# Properties predicted by machine learning for materials that may not exist

We ran ML-r2SCAN on Ba2Zn5Sn3 (Ibam) and found that its estimated band gap is 0.00 eV.

When triclinic C₁₄H₁₀Cl₂N₄ (P1̄, no. 2) is calculated with ML-r2SCAN+rVV10, the estimated band gap is 2.88 eV.